Surrogate-model predictions

ML-estimated r2SCAN+rVV10 predicts that Cu3Au(111) on GeO2(110) (rutile structure) (remark: this method failed a lab check: a work of adhesion's change between two substrates) has a work of separation of 1.1 J/m².

ML-estimated r2SCAN+rVV10 predicts that cubic RuS2(100) deposited on orthorhombic CaSnO3(010) has a work of separation of 1.25 J/m².